Estimates, from a fitted model

# ML-estimated highest optical mode frequency [cm⁻¹]; ML-estimated melting temperature T_m [K]; ML-estimated microhardness [GPa]; ML-estimated volume per atom V₀ [Å³]
SP<sub>2</sub> 560 670 1.77 24
cubic MgTb<sub>2</sub>Te<sub>4</sub> [Fd-3m] 209 1600 2.00 34
CdH<sub>2</sub> 1407 450 1.34 12.4
LiAg<sub>3</sub>(SiO<sub>3</sub>)<sub>2</sub> 1034 1200 4.63 12.6
Li<sub>2</sub>PdC<sub>2</sub> 1950 1200 3.87 13.6
NaAl2AuI10Cl12 465 400 0.90 35
P<sub>2</sub>Pt<sub>3</sub>S<sub>8</sub> 668 920 2.07 23
BaCr<sub>2</sub>Se<sub>4</sub> 276 1500 2.75 24
Rb<sub>1.96</sub>K<sub>0.04</sub>La<sub>2</sub>Ti<sub>3</sub>O<sub>10</sub> 861 1800 6.3 13.7
TbFeS<sub>3</sub> 361 1500 3.43 19.2
Cs<sub>2</sub>NaMn(ON)<sub>6</sub> 1720 660 1.51 16.2
La<sub>2</sub>InGe<sub>2</sub> 208 1500 3.26 26
PbCr<sub>2</sub>O<sub>4</sub> 665 1800 8.2 12.3
Yb<sub>0.4</sub>Ca<sub>0.6</sub>Pd<sub>2</sub>Ba<sub>3</sub> 160 910 1.47 37
monoclinic KInCr<sub>2</sub>O<sub>8</sub> [C2/m] 954 1100 3.46 15.7
Ba<sub>2</sub>CoSO<sub>6</sub> 1049 1500 5.1 14.3